Within ML-HSE06, ZnGa3AsTe4 (P1) is found to have an optical polarizability of 44 Å³ per formula unit.
SrSb$_{2}$S$_{4}$ (#136) was studied in ML-r2SCAN and r2SCAN+rVV10, where its optical polarizability equals 31 Å³ per formula unit.
Within ML-r2SCAN, Zn$_{2}$TaN$_{3}$ (#186) is found to have an optical polarizability of 12 Å³ per formula unit.
Within ML-HSE06, BaSbTaO$_{6}$ (#149) is found to have an optical polarizability of 15 Å³ per formula unit.
Ca$_{5}$Sm$_{8}$Zn$_{4}$O$_{21}$ (#87) was studied in ML-HSE06, where its optical polarizability equals 55 Å³ per formula unit.
Within ML-r2SCAN and r2SCAN+rVV10, RbNa$_{5}$P$_{2}$ (#71) is found to have an optical polarizability of 30 Å³ per formula unit.
Within ML-r2SCAN, MgZrNb2O8 (P2) is found to have an optical polarizability of 19 Å³ per formula unit.
Within ML-HSE06, NaGePaS$_{5}$ (#14) is found to have an optical polarizability of 28 Å³ per formula unit.
SrB$_{4}$O$_{6}$F$_{2}$ (#2) was studied in ML-r2SCAN, where its optical polarizability equals 11 Å³ per formula unit.
Within ML-HSE06, MgZrN2 (R-3m) is found to have an optical polarizability of 7 Å³ per formula unit.
Within ML-r2SCAN and r2SCAN+rVV10, K$_{3}$Sc$_{4}$H$_{3}$S$_{9}$ (#164) is found to have an optical polarizability of 53 Å³ per formula unit.
GdNbO$_{4}$ (#13) was studied in ML-HSE06, where its optical polarizability equals 10 Å³ per formula unit.
Sr$_{6}$In$_{2}$WO$_{12}$ (#127) was studied in ML-HSE06, where its optical polarizability equals 35 Å³ per formula unit.
BaLaAgTeSe$_{2}$ (#63) was studied in ML-HSE06, where its optical polarizability equals 28 Å³ per formula unit.
Within ML-HSE06, RaGa$_{2}$TeO$_{6}$ (#15) is found to have an optical polarizability of 17 Å³ per formula unit.
Within ML-r2SCAN, CaMn$_{2}$P$_{2}$ (#1) is found to have an optical polarizability of 19 Å³ per formula unit.
Within ML-HSE06, Cs$_{2}$RbGaAs$_{2}$ (#72) is found to have an optical polarizability of 32 Å³ per formula unit.
Sr$_{2}$PH (#166) was studied in ML-HSE06, where its optical polarizability equals 15 Å³ per formula unit.
Within ML-HSE06, MgMn$_{6}$Ni$_{2}$Te$_{3}$As$_{6}$O$_{32}$ (#20) is found to have an optical polarizability of 54 Å³ per formula unit.
MoSbOF$_{9}$ (#14) was studied in ML-HSE06, where its optical polarizability equals 11 Å³ per formula unit.
Within ML-r2SCAN+U and HSE06, MgBeTi$_{2}$V$_{2}$O$_{8}$ (#62) is found to have an optical polarizability of 20 Å³ per formula unit.
Ba$_{4}$Ca$_{3}$H$_{14}$ (#189) was studied in ML-HSE06, where its optical polarizability equals 35 Å³ per formula unit.
Within ML-r2SCAN and r2SCAN+rVV10, HgInAlTe$_{2}$Se$_{2}$ (#1) is found to have an optical polarizability of 35 Å³ per formula unit.
Within ML-r2SCAN and r2SCAN+rVV10, Ga8TeSe7S4 (P31m) is found to have an optical polarizability of 67 Å³ per formula unit.
LiMgPO$_{4}$ (#6) was studied in ML-HSE06, where its optical polarizability equals 5.7 Å³ per formula unit.
Within ML-r2SCAN, BeGaPS (#160) is found to have an optical polarizability of 11 Å³ per formula unit.
Within ML-r2SCAN, Li$_{2}$TlAsS$_{4}$ (#121) is found to have an optical polarizability of 27 Å³ per formula unit.
Within ML-HSE06, FrLi$_{2}$TlZnF$_{7}$ (#2) is found to have an optical polarizability of 14 Å³ per formula unit.
MnAlBO$_{5}$ (#6) was studied in ML-HSE06, where its optical polarizability equals 9 Å³ per formula unit.
RuSeF$_{6}$ (#2) was studied in ML-r2SCAN and HSE06, where its optical polarizability equals 11 Å³ per formula unit.
Pb4Zr3SnO12 (P1) was studied in ML-HSE06, where its optical polarizability equals 41 Å³ per formula unit.
Within ML-r2SCAN and r2SCAN+rVV10, Ba$_{4}$AsNTe (#2) is found to have an optical polarizability of 39 Å³ per formula unit.